| Crystal | Space group | Method | Result |
|---|---|---|---|
| NiCoCaAs₅P | P6̄, no. 174 | ML-r²SCAN | formation energy from the elements -0.40 eV per atom |
| IrGa/InGaP₂ (001) | - | ML-r²SCAN | interfacial energy 0.63 J m⁻² |